Estimates, from a fitted model

Table. ML-estimated Debye temperature [K].
LuCuSb₂, 200
PdMo₂S₄ [Cc, no. 9], 290
PtMnIr₄, 340
Zr₂.₉₅Ti₀.₀₅Au, 270
CeSi₂Rh₂C, 370
SrTaSe3, 170
La5In3, 170
Fe4CrPB2, 600
SrGa₀.₇₃Al₀.₂₇Ge [P6/mmm, no. 191], 270
Rb₂Te₄O₉, 220
K₂RuC₂, 240
WNi₂Sn, 240
YSn₃Au [I4mm, no. 107], 190
Al0.86Tl0.15Co0.495Ni0.495, 450
YRe₂SiB₀.₄C₀.₆, 370
CdPt2, 230
chalcopyrite ZnSiSb₂, 280
CaCr2Bi2 [I4/mmm], 180
Al0.86NiCu0.14, 470
Mo5P0.25B2.75, 550
NiCo13, 450
NdGePd, 260
LiNaWO₄, 360
Cr0.91Fe0.09, 580